Machine-learning estimates, not calculations

a film of Hf₅Te₄(110) [I4/m] on MgIn₂S₄(100) [Fd3̄m] was studied in ML-r2SCAN+rVV10 (remark: this method failed a lab check: work of separation), where its W_sep equals 1 J m-2.
a film of Sm₂O₂S(0001) [P3̄m1] on Gd₃BiO₃(001) [C2/m] was studied in ML-r2SCAN+rVV10, where its W_sep equals 1.14 J m-2.
Within ML-r2SCAN+rVV10, a film of TbMg(100) [Pm3̄m] on W(111) [Im3̄m] is found to have a W_sep of 3.72 J m-2.
Within ML-r2SCAN+rVV10, a film of TaIr₃(111) [Pm3̄m] on Ti₃SiC₂(0001) [P6₃/mmc] is found to have a W_sep of 5.64 J m-2.